Approximate values from a learned model for known or invented materials:

Calculations on RaCoV2O8 in P-3 with ML-r²SCAN+U shifted to the HSE06 gap yield a refractive index for 589 nm light polarised normal to the c axis of 2.4.
Calculations on In1 O6 Sb1 Ti1 in P-31c with ML-r²SCAN shifted to the HSE06 gap yield a refractive index for 589 nm light polarised normal to the c axis of 2.2.
Calculations on Li1 P1 Se4 Zn1 in I-4 with ML-r²SCAN shifted to the HSE06 gap yield a refractive index for 589 nm light polarised normal to the c axis of 2.5.
Calculations on Rb2Se (rubidium selenide) in R3 with ML-r²SCAN+rVV10 shifted to the HSE06 gap yield a refractive index for 589 nm light polarised normal to the c axis of 1.9.
With ML-r²SCAN shifted to the HSE06 gap, we obtain for Mn1 Sn2 Te14 Y6 in P3 a refractive index for 589 nm light polarised normal to the c axis of 3.9.
Calculations on Ba4Bi2O in I4/mmm with ML-r²SCAN shifted to the HSE06 gap+SOC yield a refractive index for 589 nm light polarised normal to the c axis of 3.4.
With ML-r²SCAN+U shifted to the HSE06 gap, we obtain for NpCoF6 in R-3 a refractive index for 589 nm light polarised normal to the c axis of 1.5.
With ML-r²SCAN shifted to the HSE06 gap, we obtain for NiPt(RhO3)2 in R-3 a refractive index for 589 nm light polarised normal to the c axis of 3.0.
With ML-r²SCAN shifted to the HSE06 gap, we obtain for F5 Na3 Pd1 in P4/mbm a refractive index for 589 nm light polarised normal to the c axis of 1.5.
With ML-r²SCAN+U shifted to the HSE06 gap, we obtain for Al2 B1 Nb1 O6 in R3 a refractive index for 589 nm light polarised normal to the c axis of 2.1.
With ML-r²SCAN+rVV10 shifted to the HSE06 gap, we obtain for Br6 Na2 Zr1 in P-31m a refractive index for 589 nm light polarised normal to the c axis of 2.0.
With ML-r²SCAN+rVV10 shifted to the HSE06 gap, we obtain for Br3 H1 O5 Sc4 in I4/m a refractive index for 589 nm light polarised normal to the c axis of 2.0.